| Formula | Space group | Case | Functional | Remark | Result |
|---|---|---|---|---|---|
| Zr2TiS4 | No. 12 | (11-1) face | ML-r2SCAN | - | vacuum work function 3.98 eV |
| BiTi2TaO8 | No. 12 | - | ML-r2SCAN | - | predicted energy gap 2.52 eV |
| Ba2CuTeO6 | No. 4 | (100) face | ML-r2SCAN | - | ionization potential 4.48 eV |
| amorphous Ge0.85In0.15O1.925 | - | - | ML-r2SCAN+rVV10 | a learned potential made the glass | elastic modulus 52.5 GPa |
| amorphous Si0.49Sr0.27Mg0.24O1.49 | - | - | ML-r2SCAN | a learned potential made the glass | formation energy -3.07 eV per atom |
| Mg4Sb3Se | C2/m | - | ML-r2SCAN | - | formation enthalpy -0.57 eV per atom |
| amorphous AlSiTiOxNy (Al:Si:Ti = 46:36:18, O:N = 84:16) | - | - | ML-r2SCAN | a learned potential made the glass | formation energy -2.71 eV per atom |
| VTa3O6 | No. 148 | - | ML-HSE06 | - | static εr 14.7 |
| amorphous Co49Ti34Ta17 oxide | - | - | ML-r2SCAN | a learned potential made the glass | εs 20.0 |
| BaSO4(100) (baryte structure) with a Pd(111) overlayer | - | - | ML-r2SCAN+rVV10 with HSE06 band edges | - | electron Schottky barrier 3.97 eV |
| 1L-MoS2/TaC(100) | - | - | ML-r2SCAN+rVV10 with HSE06 band edges | this method failed a lab check | electron Schottky barrier 0.20 eV |
| a-HfSiO4 covered by MoOs | - | - | ML-r2SCAN | a learned potential made the glass; this method failed a lab check | effective gate work function φm,eff 4.30 eV |